Surrogate-model predictions for materials that may not exist (not first-principles results).

Task: estimate the ML-DFT (r2SCAN) result for a (0 1 1)-oriented Ta2MoMn surface (Pmma, #51).
Answer: hydrogen adsorption energy calculated with the r²SCAN functional -0.96 eV